Approximate values: calculated results with some random noise added.

The approximate DFT (r2SCAN) data give the energy to transfer the dopant from the In0.5Al0.5As interior to the interface for scandium incorporated on aluminum, gallium or indium sites at the interface between In0.5Al0.5As and the In0.5Ga0.5As(001) substrate (1.44 x 10^14 cm^-2) as -0.02 eV.
With the approximate DFT (r2SCAN) functional, the segregation energy relative to bulk germanium for Cu as an interstitial at the interface of Ge on Si(001) (0.84×10¹⁴ per cm²) (remark: another sort of site lies lower) works out to about -0.56 eV.
In the approximate hybrid DFT (HSE06) description of the Fe-for-Ga or Fe-for-In substitution at the heterointerface of In0.25Ga0.75As on (001)-oriented GaAs (1.56 x 10^14 cm^-2), the energy to transfer the dopant from the In0.25Ga0.75As interior to the interface is about 0.0 eV.
The value we adopt for the approximate hybrid DFT (HSE06) energy to transfer the dopant from the GaAs interior to the interface of the Cd-for-Ga or Cd-for-In substitution at the heterointerface of In0.25Ga0.75As on (001)-oriented GaAs (1.56 x 10^14 cm^-2) is -0.23 eV.
For an interstitial copper atom at the interface of In0.5Al0.5As grown on (001)-oriented In0.5Ga0.5As (0.72 x 10^14 cm^-2), the energy to transfer the dopant from the In0.5Ga0.5As interior to the interface at the approximate DFT (r2SCAN) level of theory is 0.00 eV.
At the approximate DFT (r2SCAN) level, the segregation energy relative to bulk silicon for the Ge/Si(111) heterojunction with Mg on an interfacial Ge or Si site (1.95 x 10^14 cm^-2) is about -0.96 eV.
The approximate DFT (r2SCAN) value of the energy to transfer the dopant from the Si0.5Ge0.5 interior to the interface for the Si0.5Ge0.5/Si(001) heterostructure with an interfacial Ge or Si atom replaced by B (1.69 x 10^14 cm^-2) (remark: the alloy is an ordered stand-in) is about 0.08 eV.
